C7H4Ag3O5P (P21/c) was studied in ML-r²SCAN+rVV10 (remark: without LO-TO splitting), where its highest Γ-point phonon frequency equals 3139 cm-1.
Zn2OF3 (Amm2, orthorhombic) was studied in ML-r²SCAN+U (remark: without LO-TO splitting), where its highest Γ-point phonon frequency equals 831 cm-1.
Within ML-DFT-r2SCAN, calcium orthovanadate (Ca3V2O8) (Cmce, orthorhombic) (remark: without LO-TO splitting) is found to have a highest Γ-point phonon frequency of 917 cm-1.
Within ML-r²SCAN+U, MnGaF5 (C2/c, monoclinic) (remark: without LO-TO splitting) is found to have a highest Γ-point phonon frequency of 620 cm-1.
Within ML-DFT-r2SCAN, Na4MgTeO6 (C2) (remark: without LO-TO splitting) is found to have a highest Γ-point phonon frequency of 630 cm-1.
LuIn(BO3)2 (R-3) was studied in ML-r²SCAN0 (remark: without LO-TO splitting), where its highest Γ-point phonon frequency equals 1271 cm-1.
Li2CdSnSe4 (Pc, monoclinic) was studied in ML-DFT-r2SCAN (remark: without LO-TO splitting), where its highest Γ-point phonon frequency equals 345 cm-1.
Pb3BiIr4O14 (R-3m, rhombohedral) was studied in ML-DFT-r2SCAN (remark: without LO-TO splitting), where its highest Γ-point phonon frequency equals 678 cm-1.